AgAsUO₆ in P3̄1c | ML-r2SCAN shifted to the HSE06 gap | birefringence in the long-wavelength limit 0.172